ML estimates for real and hypothetical materials (not first-principles results)

an ML model of the study of adsorption in HSE06 (starting from r2SCAN's structures) gives Li2CeAs2(132) (#63) a hydrogen adsorption energy calculated with the HSE06 hybrid functional of -0.21 eV.
ML-DFT (r2SCAN) predicts that a NiIr electrode on amorphous ZrO2 (remark: a learned potential made the glass) has an ideal work of separation with unrelaxed surfaces of 2.11 J m-2.
ML-r2SCAN+rVV10 gives phosphorus magnesium silicon oxynitride glass (P0.4Mg0.4Si0.2O1.035N0.51) (remark: a learned potential made the glass) an E-modulus of 116 GPa.
ML-DFT (r2SCAN) predicts that Y11Mg9Cu4 (#65) has a G of 23.7 GPa.
ML-hybrid DFT (HSE06) predicts that the (001) surface of Nb2SbP5O18 (P21/m) (from the bulk band edges) has an ionization potential of 7.61 eV.
ML-r2SCAN+rVV10 predicts that Gd2SnSe5 (Pbam) has an E_f of -1.52 eV/atom.
ML-DFT (r2SCAN) predicts that TeWO6 (P21/c) has an effective mass of a hole (m*h) of 3.6 m_e.
ML-hybrid DFT (HSE06) gives Cs4CuGaSe4 (#23) a predicted bandgap energy of 2.77 eV.
ML-DFT (r2SCAN) predicts that Y2InGe2 (#127) (remark: without LO-TO splitting) has a highest Γ-point phonon frequency of 238 cm⁻¹.
ML-r2SCAN+rVV10 with HSE06 band edges predicts that tetragonal ZrO2 (001) contacted by cubic BaMoO3 (100) (remark: this method failed a lab check) has an n-type Schottky barrier of 1.17 eV.
ML-r2SCAN with HSE06's shift predicts that amorphous Ge48Te22Cr18Al12 oxide (remark: a learned potential made the glass; this method failed a lab check) has a predicted optical band gap Eg from the Tauc plot of 4.02 eV.
ML-DFT (r2SCAN) gives Hf2WN2 (C2/m) a G of 149 GPa.
ML-r2SCAN+rVV10 gives MgHg3Te4 (I-42m) a Tr(κL)/3 of the isotopically pure material at room temperature (BTE, r2SCAN functional) of 0.49 W m⁻¹ K⁻¹.
ML-DFT (r2SCAN) gives RbSrAsO3 (P213) (remark: without LO-TO splitting) a highest Γ-point phonon frequency of 787 cm⁻¹.
ML-DFT (r2SCAN) predicts that the Si–Al antisite pair in Th2AlSi2 (#127) (charge: 0) has a site-exchange energy for two neighboring atoms of 0.62 eV.
ML-r2SCAN+rVV10 predicts that amorphous Si50Al36Sr14 oxide (remark: a learned potential made the glass) has a density (d) of 2.81 g/cm³.
ML-hybrid DFT (HSE06) gives S0.62Ge0.33Ga0.05 glass (remark: a learned potential made the glass) a predicted bandgap energy with band tails omitted of 2.76 eV.
ML-DFT (r2SCAN) predicts that the IrSi–β-Ga2O3 (001) interface has an interfacial energy of 1.22 J m-2.
ML-r2SCAN+rVV10 predicts that Te0.62Si0.33Sn0.05 glass (remark: a learned potential made the glass) has a formation energy per atom of 0.02 eV/atom.
ML-DFT (r2SCAN) predicts that Li2SiAs2 (Ibam) has an effective mass of a hole (m*h) of 0.56 m_e.
an ML model of a dielectric-dependent hybrid + spin-orbit coupling gives the KTaO3/Na0.5K0.5TaO3 interface, coherently strained to (001)-oriented GdScO3 (remark: this method failed a lab check) a band offset CBM(K0.5Na0.5TaO3) − CBM(KTaO3) of 0.12 eV.
ML-r2SCAN+rVV10 gives LaSb3Te6(0001) (#166) an ionization potential of 5.58 eV.
ML-DFT (r2SCAN) predicts that Ca2P2O7(110) (#12) (from the bulk band edges) has an ionization potential of 6.71 eV.
ML-hybrid DFT (HSE06) gives Sb at the Ge position in K2ZnGeTe2S2 (#31) (remark: further charges may be stable) a (+1/0) thermodynamic transition level above the valence band edge of 1.08 eV.
ML-r2SCAN+rVV10 predicts that C8H7KO2S(10-1) (#14) has a specific surface energy of 0.15 J m-2.
ML-r2SCAN+rVV10 gives PtS2O6F2 (#2) a predicted bandgap energy of 2.20 eV.
ML-DFT (r2SCAN) predicts that YSi2NiAg (Cmmm) has a bulk modulus B of 126 GPa.
ML-r2SCAN+rVV10 gives La0.51Al0.49Ox glass (remark: a learned potential made the glass) an E-modulus of 92 GPa.
ML-r2SCAN+rVV10 gives P21/m PbTi3O7(101) on R-3c LaAlO3(11-20) (remark: this method failed a lab check) a work of interfacial separation of 1.58 J m-2.
ML-r2SCAN+rVV10 gives a trigonal La2O2Se (0001)/trigonal Pr2O3 (0001) junction (remark: this method failed a lab check) a work of interfacial separation of 2.04 J m-2.
ML-r2SCAN and PBEsol+U predicts that Mg3Mo2O9 (P-1) has a static dielectric constant κ of 6.9.
ML-G0W0 with spin-orbit coupling predicts that Al3InS6 (I41md) has a predicted bandgap energy of 4.07 eV.